Surrogate-model predictions for real and hypothetical materials (not first-principles results).

When hexagonal MgNi6Sn (space group P-6m2) is calculated with ML-DFT-r2SCAN, the ω_p is 3.03 eV.
When tetragonal Co4Ni4Pt5 (space group I4/m) is calculated with ML-DFT-r2SCAN, the ω_p is 4.64 eV.
We ran ML-r2SCAN+rVV10 on monoclinic Ba2CaTe4Y (space group P2/m) and found that its ω_p is 2.99 eV.
When monoclinic Ce3Ta4Zn2 (space group C2/m) is calculated with ML-DFT-r2SCAN, the ω_p is 2.40 eV.
When trigonal Ga6Nb10Sn (space group P-31m) is calculated with ML-DFT-r2SCAN, the ω_p is 2.69 eV.
When orthorhombic Ag2InSr (space group Pnma) is calculated with ML-DFT-r2SCAN, the ω_p is 2.83 eV.
We ran ML-DFT-r2SCAN on MgZrInRh (space group Pmmm) and found that its ω_p is 3.89 eV.
When rhombohedral BaIr2Ni (space group R3m) is calculated with ML-DFT-r2SCAN, the ω_p is 3.49 eV.
We ran ML-DFT-r2SCAN on orthorhombic Ta24TiW7 (space group I222) and found that its ω_p is 4.86 eV.
We ran ML-DFT-r2SCAN on Yb2RhOsO6 (space group C2/m) and found that its r2SCAN plasma frequency is 0.81 eV.
We ran ML-DFT-r2SCAN on tetragonal CaGe2S5Y (space group P4/mmm) and found that its ω_p is 3.51 eV.
When rhombohedral AlGe2InLa4 (space group R-3m) is calculated with ML-DFT-r2SCAN, the ω_p is 2.73 eV.
We ran ML-DFT-r2SCAN on trigonal AlCCo2Mn (space group P-3m1) and found that its ω_p is 2.78 eV.
When tetragonal GaPt2Zn (space group P4/mmm) is calculated with ML-DFT-r2SCAN, the ω_p is 7.24 eV.
We ran ML-r2SCAN+rVV10 on monoclinic CuPaTe4Tl (space group P21/m) and found that its ω_p is 2.23 eV.
When orthorhombic Be9Co8Ge6Hf6 (space group Pmmm) is calculated with ML-DFT-r2SCAN, the ω_p is 2.13 eV.